For comparison, K3Y3Al3GaS12 has an ML-estimated electronic dielectric constant of 4.39.
We take the ML-estimated high-frequency dielectric constant of Zn2GaPN4 to be 4.87.
The ML-estimated electronic permittivity of Ba2CdO2F2 (space group No. 139) equals 3.11.